{"compound": "ordered K₂Te₀.₅Se₀.₅", "space_group": "Amm2", "method": "ML-r2SCAN+rVV10", "remark": "without LO-TO splitting", "maximum zone-center phonon frequency (no LO-TO splitting) [1/cm]": 145}
{"compound": "(210) Hf₂Mo₂N surface", "space_group": "Fd-3m", "method": "ML-r2SCAN", "workfunction [eV]": 3.68}
{"compound": "glassy B₂₁.₈Si₁₇.₈O₄₄.₇N₁₅.₇", "method": "ML-r2SCAN with HSE06's shift", "remark": "a learned potential made the glass; this method failed a lab check", "estimated optical band gap Eg from the Tauc plot [eV]": 5.48}
{"compound": "amorphous Te69Si17Co14 oxide", "method": "ML-r2SCAN with HSE06's shift", "remark": "a learned potential made the glass; this method failed a lab check", "estimated optical band gap Eg from the Tauc plot [eV]": 3.59}
{"compound": "glassy Ti₁₆.₅La₁₆.₁Y₆.₇O₄₈N₁₂.₈", "method": "ML-r2SCAN+rVV10", "remark": "a learned potential made the glass", "mass density (ρ) [g/cm^3]": 5.29}
{"compound": "Si3CN2", "space_group": "Immm", "method": "ML-r2SCAN", "electron-phonon resistivity at 300 K [μΩ cm]": 12.6}
{"compound": "(10-14) Ti₂YO surface", "space_group": "R-3m", "method": "ML-r2SCAN", "surface energy γ [J/m2]": 1.32}
{"compound": "Ta₉S₅", "space_group": "P4/nmm", "method": "ML-r2SCAN", "K0 [GPa]": 78}
{"compound": "ScVTe4Pd2Ru2", "space_group": "Cm", "system": "(31-1) surface", "method": "ML-r2SCAN+rVV10", "workfunction [eV]": 4.50}
{"compound": "orthorhombic Ba₂ZnAs₂(010) deposited on zinc-blende ZnTe(110)", "method": "ML-r2SCAN+rVV10 with HSE06 band edges", "VBM of Ba₂ZnAs₂ relative to ZnTe [eV]": 0.68}
{"compound": "a-SiO₂/(Th,Gd)Ox/a-HfO₂ (Th:Gd = 75:25 in the interlayer)", "method": "ML-r2SCAN", "remark": "a learned potential made the glass; this method failed a lab check; the HfO2 is largely crystalline", "Vth change [V]": -0.398}
{"compound": "glassy germanium-sulfur (9 at.% Ge and 91 at.% S)", "method": "ML-HSE06", "remark": "a learned potential made the glass", "estimated E_gap (excl. tail states) [eV]": 3.27}
{"compound": "RaTe₂", "space_group": "I4/mcm", "system": "diffusion of interstitial Ra, ion charge: 2, path: the easiest", "method": "ML-r2SCAN+rVV10 on a learned potential's paths", "barrier height for migration [eV]": 0.18}
{"compound": "Rb9Ag3AlNb3Pd16", "space_group": "R3m", "system": "(11-20) surface", "method": "ML-r2SCAN", "ionization potential (IP) [eV]": 2.48}
{"compound": "C₃₆H₁₆N₄O₂", "space_group": "P-1", "method": "ML-r2SCAN+rVV10", "CBM effective mass [m_e]": 3.6}
{"compound": "CsTlH₂S", "space_group": "P2₁2₁2₁", "method": "ML-r2SCAN+rVV10", "remark": "without LO-TO splitting", "maximum zone-center phonon frequency (no LO-TO splitting) [1/cm]": 2242}
{"compound": "monolayer MoSi2N4 on HfN(100)", "method": "ML-r2SCAN+rVV10 with HSE06 band edges", "remark": "this method failed a lab check", "electron injection barrier [eV]": -0.15}
{"compound": "Sr₃W₂O₉", "space_group": "R-3c", "system": "La at the Sr position, in the growth limit that most favours this defect", "method": "ML-r2SCAN with HSE06 band edges", "remark": "further charges may be stable", "midgap formation energy [eV]": -0.62}
{"compound": "KNaYAgI₆", "space_group": "P-1", "method": "ML-r2SCAN+rVV10", "estimated bandgap energy [eV]": 3.09}
{"compound": "CaZnO₂", "space_group": "Pmc2₁", "system": "migration of the Ca vacancy, ion charge: 2, path: the easiest", "method": "ML-r2SCAN on a learned potential's paths", "barrier height for migration [eV]": 0.87}
{"compound": "(110) Sr₃ScW₁₂ surface", "space_group": "Im-3m", "method": "ML-r2SCAN", "workfunction [eV]": 3.14}
{"compound": "Fm-3m LiF(100) on R-3m SmSI(0001)", "method": "ML-r2SCAN+rVV10 with HSE06 band edges", "remark": "4f levels left out", "VBM of LiF relative to SmSI [eV]": -2.84}
{"compound": "fcc Au(111)/pyroxene-type BiGaO₃(001)", "method": "ML-r2SCAN+rVV10", "remark": "this method failed a lab check", "work of separation per unit area [J/m2]": 0.72}
{"compound": "BTeF", "space_group": "Pnma", "system": "(100) surface", "method": "ML-r2SCAN+rVV10", "ionization potential (IP) [eV]": 5.78}
{"compound": "LaHfTi4Al2Ni3B", "space_group": "P2/m", "method": "ML-r2SCAN", "modulus of rigidity [GPa]": 61}
{"compound": "YIr2 on AlN(0001)", "method": "ML-r2SCAN with HSE06 band edges", "remark": "this method failed a lab check", "electron injection barrier [eV]": 3.09}
{"compound": "cubic ZrRu(100)/hexagonal CuAlO₂(10-10) interface", "method": "ML-r2SCAN+rVV10 with HSE06 band edges", "remark": "this method failed a lab check", "electron injection barrier [eV]": 1.35}
{"compound": "glassy silicon-sulfur (47 at.% Si and 53 at.% S)", "method": "ML-HSE06", "remark": "a learned potential made the glass", "estimated E_gap (excl. tail states) [eV]": 2.93}
{"compound": "AlGaO₃", "space_group": "P4₂/nmc", "system": "interstitial O", "method": "ML-r2SCAN with HSE06 band edges", "remark": "further charges may be stable", "transition level ε(+/0) measured from the VBM [eV]": 1.28}
{"compound": "HfO₂–largely disordered SrTc interface, with 7 interfacial O atoms per nm²", "method": "ML-r2SCAN", "remark": "a learned potential made the glass; this method failed a lab check", "EWF [eV]": 3.32}
{"compound": "TiMoO₄Cl₂", "space_group": "P2₁/m", "method": "ML-r2SCAN+rVV10", "formation energy [eV per atom]": -2.28}
{"compound": "YMg₂As₂", "space_group": "P-3m1", "method": "ML-r2SCAN", "formation energy [eV per atom]": -1.05}